# A fitted model's guesses for possibly hypothetical materials

* Sr2Ca2HfSi2O10 [P-421m]: ML-r²SCAN minimum phonon thermal conductivity 1.35 W m-1 K-1
* AlZn6GaAg2S10 [P1]: ML-r²SCAN Fröhlich coupling constant α for electrons 0.54
* Rb3PuF7 [Cm]: ML-r²SCAN+U calculated density 4.64 g/cc
* Ti4Al6Te15S10 [Cmc21]: ML-r²SCAN+rVV10 and r²SCAN binding energy E_pol of a hole polaron 23.8 meV
* cubic ZrN(100)/tetragonal CuAl2(211) stack: ML-r²SCAN+rVV10 work function of ZrN minus that of CuAl2 -2.31 eV
* Pt3Ag4 [R3]: ML-r²SCAN ε2 at 0.75 eV excluding the intraband (Drude) term 55
* Sr3Ga2NbO9 [P-3m1]: ML-r²SCAN imaginary part of the dielectric constant at a wavelength of 633 nm 0.5
* Li7TbZr2CrO12 [P63]: ML-r²SCANh (remark: 4f moments left out) largest atom-resolved magnetic moment 1.57 Bohr magnetons
* Li3YMgSn2Au2 [P63/mmc]: ML-r²SCAN stiffness matrix element C13 27 GPa
* EuZnNiAs2O8 [P1]: ML-r²SCAN+U net magnetic moment μ 0.466 μB per atom
* AuRhAl6 [P4/mmm]: ML-r²SCAN unscreened Drude ħω_p 5.78 eV
* BiHfZn17 [R3m]: ML-r²SCAN ε2 at 1.5 eV excluding the intraband (Drude) term 42.8
* Sr2AgBr5 [C2/c]: ML-r²SCAN+rVV10 predicted SOC-corrected minimum direct gap 3.29 eV
* DyTaN2S [P3m1]: ML-r²SCAN Fröhlich coupling constant α for electrons 0.89
* layered perovskite Ca3Ti2O7, Bi-on-O substitution (Bi_O): ML-r²SCAN, against HSE06's band edges distance of the deepest charge transition level from the closer band edge 1.30 eV
* CaLi2MnS4 [I-42m]: ML-r²SCAN mean imaginary part of the interband dielectric function from 800 to 2500 nm 5.4